Ca2La3Sb3O14 (R-3m)
functional: ML-r²SCAN
remark: without LO-TO splitting
highest-frequency Γ mode without LO–TO splitting: 758 cm^-1

MgBeS₂ (#33)
functional: ML-r²SCAN
remark: without LO-TO splitting
highest-frequency Γ mode without LO–TO splitting: 552 cm^-1

Zr3CO4 (Cmcm)
functional: ML-r²SCAN
remark: without LO-TO splitting
highest-frequency Γ mode without LO–TO splitting: 798 cm^-1

B₉H₇IO₄Zn (#15)
functional: ML-r²SCAN+rVV10
remark: without LO-TO splitting
highest-frequency Γ mode without LO–TO splitting: 3001 cm^-1

SnAsP4 (C2/m)
functional: ML-r²SCAN
remark: without LO-TO splitting
highest-frequency Γ mode without LO–TO splitting: 410 cm^-1

Mg₆N₂Te₃ (#139)
functional: ML-r²SCAN+rVV10
remark: without LO-TO splitting
highest-frequency Γ mode without LO–TO splitting: 563 cm^-1

Mg₄SrSe₅ (#82)
functional: ML-r²SCAN+rVV10
remark: without LO-TO splitting
highest-frequency Γ mode without LO–TO splitting: 312 cm^-1

Ba₃MnVRu₂O₁₂ (#4)
functional: ML-r²SCAN+U
remark: without LO-TO splitting
highest-frequency Γ mode without LO–TO splitting: 820 cm^-1

Ho₂SiO₄Te (#57)
functional: ML-r²SCAN
remark: without LO-TO splitting
highest-frequency Γ mode without LO–TO splitting: 966 cm^-1

CaMg2F6 (C2/m)
functional: ML-r²SCAN+U
remark: without LO-TO splitting
highest-frequency Γ mode without LO–TO splitting: 543 cm^-1

magnesium ditelluride (MgTe₂) (#58)
functional: ML-HSEsol
remark: without LO-TO splitting
highest-frequency Γ mode without LO–TO splitting: 241 cm^-1

Mg₂NbIn₃Ir₄Se₃ (#54)
functional: ML-r²SCAN
remark: without LO-TO splitting
highest-frequency Γ mode without LO–TO splitting: 327 cm^-1

Ca₂MgInPd₂ (#189)
functional: ML-r²SCAN
remark: without LO-TO splitting
highest-frequency Γ mode without LO–TO splitting: 233 cm^-1

Na₃ZnB₅O₁₀ (#14)
functional: ML-r²SCAN
remark: without LO-TO splitting
highest-frequency Γ mode without LO–TO splitting: 1505 cm^-1

Ba₂GeP₂ (#14)
functional: ML-r²SCAN+rVV10
remark: without LO-TO splitting
highest-frequency Γ mode without LO–TO splitting: 368 cm^-1

Na₂MgHf(PO₄)₂(SeO₄) (#9)
functional: ML-PBE0
remark: without LO-TO splitting
highest-frequency Γ mode without LO–TO splitting: 1184 cm^-1

Ba₁₂Hf₆Zr₅TiO₃₆ (#164)
functional: ML-r²SCAN
remark: without LO-TO splitting
highest-frequency Γ mode without LO–TO splitting: 826 cm^-1

Rb₄LiNp₃O₁₂ (#229)
functional: ML-r²SCAN+U
remark: without LO-TO splitting
highest-frequency Γ mode without LO–TO splitting: 737 cm^-1

Ag₃Fe₂PdO₉ (#164)
functional: ML-r²SCAN+U
remark: without LO-TO splitting
highest-frequency Γ mode without LO–TO splitting: 618 cm^-1

La₈Cu₃Bi₁₆Pd (#12)
functional: ML-r²SCAN
remark: without LO-TO splitting
highest-frequency Γ mode without LO–TO splitting: 170 cm^-1

MgBeTe₂ (#123)
functional: ML-r²SCAN
remark: without LO-TO splitting
highest-frequency Γ mode without LO–TO splitting: 345 cm^-1

Li₄Ir (#87)
functional: ML-r²SCAN
remark: without LO-TO splitting
highest-frequency Γ mode without LO–TO splitting: 479 cm^-1

YScO₂Se (#156)
functional: ML-r²SCAN
remark: without LO-TO splitting
highest-frequency Γ mode without LO–TO splitting: 516 cm^-1

ordered Na₂.₅Li₁.₅TaO₅ (#146)
functional: ML-r²SCAN+U
remark: without LO-TO splitting
highest-frequency Γ mode without LO–TO splitting: 863 cm^-1

RbPuP2S7 (P21/c)
functional: ML-r²SCAN+rVV10
remark: without LO-TO splitting
highest-frequency Γ mode without LO–TO splitting: 626 cm^-1

Ca3Si2O7 (Pbcn)
functional: ML-r²SCAN
remark: without LO-TO splitting
highest-frequency Γ mode without LO–TO splitting: 1074 cm^-1

Ni₇(TeO₃)₆I₂ (#148)
functional: ML-r²SCAN+U
remark: without LO-TO splitting
highest-frequency Γ mode without LO–TO splitting: 801 cm^-1

ordered NaTa₀.₅Nb₀.₅O₂ (#187)
functional: ML-r²SCAN
remark: without LO-TO splitting
highest-frequency Γ mode without LO–TO splitting: 694 cm^-1

NiTiWO₆ (#102)
functional: ML-r²SCAN+U
remark: without LO-TO splitting
highest-frequency Γ mode without LO–TO splitting: 887 cm^-1

NbPO4 (C2/c)
functional: ML-r²SCAN
remark: without LO-TO splitting
highest-frequency Γ mode without LO–TO splitting: 1063 cm^-1

Na2MnSiSe4 (I-42m)
functional: ML-r²SCAN+rVV10
remark: without LO-TO splitting
highest-frequency Γ mode without LO–TO splitting: 418 cm^-1

Ba₃CoN₃ (#176)
functional: ML-r²SCAN
remark: without LO-TO splitting
highest-frequency Γ mode without LO–TO splitting: 649 cm^-1